Surrogate-model predictions

| formula | case | theory | remark | (-/0) thermodynamic transition level above the valence band edge [eV] |
|---|---|---|---|---|
| alpha-aluminum oxide | Fe-Cl pair (Fe_Al–Cl_i) | ML-estimated HSE | shallow levels aren't counted | 4.24 |